## Ca3Gd2O12Y4 (1 0 0) (space group P-42_1m)
ML-PBEsol results
ionization energy: 4.6 eV

## Li8PbO6 (space group R-3), N on O's site
ML-HSE06 results
remark: further charges may be stable
transition level above valence band (+1/0): 1.3 eV

## Zn0.0625Cd0.5625Mg0.375Te/Hg0.625Cd0.375Te on Cd0.125Mg0.875Te(001)
ML-HSE06 with spin–orbit coupling results
remark: this method failed a lab check
hole barrier from the first layer into the second: -0.6 eV

## BaO11Te5 (space group P2_1/c)
ML-r2SCAN results
electronic permittivity: 4.3

## CsMoS2 (space group P2_1/m)
ML-HSE06 results
estimated band gap: 1.2 eV

## NdYH2S4 (space group P21), (010) surface
ML-r²SCAN+rVV10 results
remark: 4f levels left out
ionization energy: 6.2 eV

## O5SiY2 (space group C2/c), P_i
an ML model of the study of a defect (r²SCAN, against HSE06's band edges) results
remark: further charges may be stable
defect's formation energy in mid-gap, under the growth that favours it: 3.3 eV

## AgSbSr (2 1 0) (space group Pnma)
ML-r2SCAN results
ionization energy: 3.8 eV

## Bi2Cu2O5S2Sr3 (1 0 3) (space group I4/mmm), from the bulk band edges
ML-r2SCAN results
ionization energy: 3.5 eV

## Ga0.1875Al0.8125Sb/Al0.9375Ga0.0625As0.0625Sb0.9375 heterojunction, (001) orientation, at the in-plane lattice constant of GaSb
ML-HSE06 with spin–orbit coupling results
remark: this method failed a lab check
hole barrier from the first layer into the second: 0.1 eV

## Ga2O8V3 (1 1 0) (space group Cmce)
ML-RPBE results
adsorption energy of H by RPBE: -0.2 eV

## CuSe2Si (space group C2/c), Va_Cu migration, ion charge: 1, path: the easiest
ML-HSE06 on a learned potential's paths results
migration barrier: 0.6 eV

## amorphous As43Sb19Te27Se11
an ML model of a learned potential results
density: 5.3 g/cm³

## amorphous SiO2–HfO2 dielectric stack incorporating a layer of Rb–Zr–O with cation fractions of 50% Rb and 50% Zr
ML-r2SCAN results
remark: a learned potential made the glass; this method failed a lab check; the HfO2 is largely crystalline
threshold shift: -1.15 V

## amorphous SiO2/HfO2 with an oxide layer of 75% Na and 25% Ho
ML-r2SCAN results
remark: a learned potential made the glass; this method failed a lab check; the HfO2 is largely crystalline
threshold shift: -1.35 V

## GdFe3O6 (space group Pnma), (101) surface, from the bulk band edges
ML-HSE06 results
ionization energy: 6.7 eV